Estimates, from a fitted model

Columns: ML-estimated melting point [K]; ML-estimated formation enthalpy [eV/atom]; ML-estimated elastic modulus [GPa]; ML-estimated total thermal conductivity [W/mK]
EuP2Si 1600, -0.92, 89, 3.9
YCa<sub>3</sub>As<sub>3</sub> (P6<sub>3</sub>/mmc, No. 194) 1900, -1.41, 86, 2.1
SnCdLi<sub>2</sub>Te<sub>4</sub> 920, -0.61, 27.3, 1.9
CsH4F5 (I41/a) 290, -1.97, 13.0, 1.2
PtGaCr 1500, -0.43, 144, 12
PrRb<sub>3</sub>Cs<sub>3</sub>Cl<sub>9</sub> 970, -2.38, 18.2, 0.51
AsSeBr 520, -0.30, 25.0, 1.3
NiGd<sub>2</sub> 1100, -0.26, 52, 6.0
GaH<sub>3</sub>C<sub>5</sub> 510, 0.19, 13.9, 3.6
Na15Mn2BiSe11 1100, -1.11, 34.8, 1.0
Gd<sub>4</sub>Sr<sub>3</sub>O<sub>9</sub> 2400, -3.51, 139, 1.7
GeCu 730, 0.00, 123, 53
CoSe<sub>0.1062</sub>Te<sub>1.6638</sub> (P-3m1, No. 164) 1200, -0.24, 83, 9
IBr<sub>3</sub> 340, -0.16, 13.9, 0.76
AsW 1900, -0.11, 245, 11
CaBa<sub>7</sub>AsN<sub>3</sub>Cl<sub>4</sub> 1400, -1.72, 53, 0.8